Crystal	Space group	Theory	Minimum plasma energy ħω_p [eV]
Rh2IrSe6	C2/m	ML-DFT (r2SCAN)	1.01
Sc2NbC3	P-3m1	ML-DFT (r2SCAN)	4.23
Dy₂YS₃	P-3m1	ML-DFT (r2SCAN)	6.20
Li₂Zr₂Ta₃Ru₂	R-3m	ML-DFT (r2SCAN)	2.53